Machine-learning estimates, not calculations

Task: estimate the surrogate r²SCAN+rVV10 result for Fm-3m Ir(111) on C2/m TaSb2(10-1).
Answer: work of separation 2.7 J/m²

Task: estimate the surrogate r²SCAN+rVV10 result for M-LiTa₃O₈(010) deposited on orthorhombic SrCaSi(100).
Answer: work of separation 1.6 J/m²

Q: What does surrogate r²SCAN+rVV10 give for orthorhombic CrB(010) deposited on cubic PbTiO₃(110) (remark: this method failed a lab check: work of separation)?
A: The work of separation is 2.4 J/m².

Q: What does surrogate r²SCAN+rVV10 give for the Ti-terminated CaTiO₃(010)–In(101) interface (remark: this method failed a lab check: a work of adhesion's change between two substrates)?
A: The work of separation is 0.6 J/m².

Task: estimate the surrogate r²SCAN+rVV10 result for hexagonal Ti₅Si₃(101̄0) deposited on C15 ZrW₂(100).
Answer: work of separation 4.4 J/m²

Task: estimate the surrogate r²SCAN+rVV10 result for P4mm PbTiO3(100) on P-4m2 InGaP2(100) [zincblende (110)].
Answer: work of separation 0.8 J/m²

Task: estimate the surrogate r²SCAN+rVV10 result for orthorhombic LaRh(001) deposited on tetragonal Pb₂ZrTiO₆(110) [perovskite (100)] (remark: this method failed a lab check: work of separation).
Answer: work of separation 2.1 J/m²

Q: What does surrogate r²SCAN+rVV10 give for cubic RbF(100) deposited on chalcopyrite MgGeP₂(001)?
A: The work of separation is 0.2 J/m².

Task: estimate the surrogate r²SCAN+rVV10 result for rhombohedral PtTe(0001) deposited on tetragonal CuGaSe₂(110) (remark: this method failed a lab check: work of separation).
Answer: work of separation 0.3 J/m²

Q: What does surrogate r²SCAN+rVV10 give for rhombohedral Sb₂Te₃(0001) deposited on orthorhombic BaCu₂Se₂(100)?
A: The work of separation is 0.6 J/m².

Q: What does surrogate r²SCAN+rVV10 give for stannite Ag₂ZnSnS₄(001) deposited on trigonal SrMg₂As₂(0001)?
A: The work of separation is 1.3 J/m².

Q: What does surrogate r²SCAN+rVV10 give for tetragonal Cu₂CdGeSe₄(001) deposited on rock-salt NiO(100)?
A: The work of separation is 0.8 J/m².

Task: estimate the surrogate r²SCAN+rVV10 result for cubic CsCl(100) deposited on cubic ZnSe(110).
Answer: work of separation 0.5 J/m²

Task: estimate the surrogate r²SCAN+rVV10 result for hexagonal Be(101̄1) deposited on tetragonal CuAlSe₂(103) (remark: this method failed a lab check: work of separation).
Answer: work of separation 1.3 J/m²

Task: estimate the surrogate r²SCAN+rVV10 result for tetragonal WSi₂(110) deposited on rhombohedral Sb(0001).
Answer: work of separation 1.9 J/m²

Task: estimate the surrogate r²SCAN+rVV10 result for I4/mcm Nb5Si3(100) on I4/mcm Zr2Ni(101).
Answer: work of separation 3.8 J/m²

Q: What does surrogate r²SCAN+rVV10 give for the MgGa₂O₄(001)–Pb(111) interface (remark: this method failed a lab check: a work of adhesion's change between two substrates)?
A: The work of separation is 0.4 J/m².

Q: What does surrogate r²SCAN+rVV10 give for L12 ThRh₃(111) deposited on cubic PrB₆(111)?
A: The work of separation is 3.9 J/m².

Task: estimate the surrogate r²SCAN+rVV10 result for monoclinic SrSiO₃(100) deposited on brownmillerite-type Ca₂Al₂O₅(010).
Answer: work of separation 1.1 J/m²

Task: estimate the surrogate r²SCAN+rVV10 result for tetragonal TeO₂(100) deposited on SiO₂(001) (P4₁2₁2).
Answer: work of separation 1.8 J/m²

Task: estimate the surrogate r²SCAN+rVV10 result for tetragonal NbP(103) deposited on tetragonal NbPd₃(001).
Answer: work of separation 3.9 J/m²

Task: estimate the surrogate r²SCAN+rVV10 result for Ia-3 AgSbF6(110) on R-3m RbLaSe2(10-14).
Answer: work of separation 0.6 J/m²

Q: What does surrogate r²SCAN+rVV10 give for Pm-3n V3Sb(110) on P63/mmc Dy(10-11)?
A: The work of separation is 3.4 J/m².

Q: What does surrogate r²SCAN+rVV10 give for C40 TaGe₂(0001) deposited on orthorhombic NiSi(001)?
A: The work of separation is 2.7 J/m².

Q: What does surrogate r²SCAN+rVV10 give for Fm-3m LaH2(111) on Fm-3m HfO2(111) (remark: this method failed a lab check: work of separation)?
A: The work of separation is 1.1 J/m².

Task: estimate the surrogate r²SCAN+rVV10 result for rock-salt GdSb(100) deposited on cubic GaSb(100) (remark: this method failed a lab check: work of separation).
Answer: work of separation 1.2 J/m²

Task: estimate the surrogate r²SCAN+rVV10 result for cubic Si(111) deposited on cubic SrTe(100).
Answer: work of separation 0.9 J/m²

Task: estimate the surrogate r²SCAN+rVV10 result for CsCl-type YbIn(111) deposited on hexagonal Nb₂AlC(0001).
Answer: work of separation 3 J/m²

Task: estimate the surrogate r²SCAN+rVV10 result for CsCl-type NdHg(100) deposited on hexagonal Tm(101̄0).
Answer: work of separation 2.2 J/m²

Q: What does surrogate r²SCAN+rVV10 give for orthorhombic Cr₃C₂(001) deposited on hexagonal WC(101̄1)?
A: The work of separation is 5.4 J/m².

Q: What does surrogate r²SCAN+rVV10 give for tetragonal TaO₂(101) deposited on bcc Ta(110)?
A: The work of separation is 3.2 J/m².

Q: What does surrogate r²SCAN+rVV10 give for I41/amd Mo2N(001) on Pnma TiB(101)?
A: The work of separation is 4.3 J/m².